formula, theory, remark, result
"Cd0.1875Zn0.8125S/GaP0.6875As0.3125, strained to AlP (001)", ML-HSE06 + spin-orbit coupling, this method failed a lab check, CBO (GaAs0.3125P0.6875 − Zn0.8125Cd0.1875S) 0.3 eV
"In0.4375Ga0.5625As0.625P0.375/InSb, strained to GaAs (001)", ML-HSE06 + spin-orbit coupling, this method failed a lab check, CBO (InSb − In0.4375Ga0.5625As0.625P0.375) -0.2 eV
"Al0.875In0.125P/GaP, strained to GaAs (001)", ML-HSE06 + spin-orbit coupling, this method failed a lab check, CBO (GaP − In0.125Al0.875P) 0.2 eV
"In0.25Al0.1875Ga0.5625As/Ge0.09375Si0.90625, strained to Si (001)", ML-HSE06 + spin-orbit coupling, this method failed a lab check, CBO (Si0.90625Ge0.09375 − In0.25Al0.1875Ga0.5625As) -0.3 eV
"Hg0.1875Cd0.0625Mg0.75S0.875Se0.125/Si, strained to GaAs (110)", ML-HSE06 + spin-orbit coupling, this method failed a lab check, CBO (Si − Hg0.1875Cd0.0625Mg0.75S0.875Se0.125) -0.1 eV
Si0.71875Ge0.28125/Ga0.59375Rb0.40625 on Ge(110), ML-HSE06 + spin-orbit coupling, this method failed a lab check, CBO (Ga0.59375Rb0.40625 − Si0.71875Ge0.28125) 0.1 eV
"Ga0.125In0.875As/In0.3125Ga0.6875As0.4375P0.5625, strained to InP (001)", ML-HSE06 + spin-orbit coupling, this method failed a lab check, CBO (In0.3125Ga0.6875As0.4375P0.5625 − In0.875Ga0.125As) 0.5 eV
"Ga0.8125In0.1875Sb/Zn0.4375Cd0.3125Mg0.25Se, strained to InAs0.75P0.25 (110)", ML-HSE06 + spin-orbit coupling, this method failed a lab check, CBO (Zn0.4375Cd0.3125Mg0.25Se − In0.1875Ga0.8125Sb) -0.4 eV
In0.5625Ga0.4375P/Si0.75Ge0.25 on GaAs(001), ML-HSE06 + spin-orbit coupling, this method failed a lab check, CBO (Si0.75Ge0.25 − In0.5625Ga0.4375P) -0.5 eV
"Al0.6875In0.3125As/Ga0.3125In0.6875As, strained to InP (001)", ML-HSE06 + spin-orbit coupling, this method failed a lab check, CBO (In0.6875Ga0.3125As − In0.3125Al0.6875As) -0.9 eV
"In0.125Al0.875As0.5P0.5/Al0.5In0.5As, strained to GaAs (001)", ML-HSE06 + spin-orbit coupling, this method failed a lab check, CBO (In0.5Al0.5As − In0.125Al0.875As0.5P0.5) 0.1 eV
"InP0.8125As0.1875/In0.8125Ga0.1875As0.6875P0.3125, strained to GaAs (001)", ML-HSE06 + spin-orbit coupling, this method failed a lab check, CBO (In0.8125Ga0.1875As0.6875P0.3125 − InAs0.1875P0.8125) -0.2 eV